{"formula": "glassy Sn0.75Pb0.15Si0.1O1.85", "xc": "ML-r2SCAN with HSE06's shift", "remark": "a learned potential made the glass; this method failed a lab check", "estimated band gap energy by the Tauc method [eV]": 2.63}
{"formula": "glassy Si0.57Y0.3Mg0.13OxNy (N/(N+O) = 0.39)", "xc": "ML-r2SCAN with HSE06's shift", "remark": "a learned potential made the glass; this method failed a lab check", "estimated band gap energy by the Tauc method [eV]": 4.70}